These calculated values have been blurred a little, so none is exact.

For interstitial H next to interstitial H in hexagonal La2O3 (P-3m1), the ε(2+/0) − Ev at the approximate HSE06 hybrid DFT level of theory is about 3.2 eV.
Entry for the (Cl_O–Ca_Zr) defect complex in baddeleyite (ZrO2) (remark: the host may rearrange around Ca_Zr–Cl_O(+1)): approximate HSE06 hybrid DFT ε(+/-) − Ev = about 1.58 eV.
The approximate r2SCAN meta-GGA prediction for the ε(2+/+) − Ev of the (W_In–Mg_Zn) defect complex in InGaZnO4 (P2/m, an ordered alloy) is about 1.59 eV.
Question: For Ca on Y's site next to N on O's site in cubic Y2O3 (Ia-3), what is the ε(-/2-) − Ev in approximate r2SCAN meta-GGA? Answer: about 2.23 eV.
The short answer is that the approximate HSE06 hybrid DFT ε(-/3-) − Ev for the (Cu_i–Mg_Hf) defect complex in monoclinic HfO2 (P21/c) is 5.18 eV.
With approximate HSE06 hybrid DFT, the ε(0/-) − Ev for Zr on Si's site next to interstitial Li in α-quartz SiO2 (P3221) (remark: the host may rearrange around Zr_Si–Li_i(-1)) is 6.3 eV.
If you need the ε(0/-) − Ev for the (Y_Hf–B_Si) defect complex in hafnon (HfSiO4), approximate HSE06 hybrid DFT gives about 1.67 eV.
According to approximate HSE06 hybrid DFT, the ε(0/-) − Ev for the (O_N–Li_Al) defect complex in wurtzite AlN equals 1.19 eV.
Evaluating the ε(2+/0) − Ev for the (H_i–H_i) defect complex in w-AlN with approximate PBE0 gives 2.8 eV.
The approximate r2SCAN meta-GGA value of the ε(0/2-) − Ev for the (H_i–Al_Si) defect complex in hafnon (HfSiO4) is 4.40 eV.
According to approximate HSE06 hybrid DFT, the ε(+/-) − Ev for the (O_i–H_i) defect complex in monoclinic ZrO2 (P21/c) equals about 1.6 eV.
Modelling Al on Ga's site next to Ca on Ga's site in beta-Ga2O3 (C2/m) with approximate HSE06 hybrid DFT, one finds that the ε(0/-) − Ev is 0.34 eV.
Our approximate PBE0 estimate of the ε(0/2-) − Ev for the (La_Zr–Al_Zr) defect complex in m-ZrO2 (remark: the host may rearrange around Al_Zr–La_Zr(0)) is about 2.47 eV.
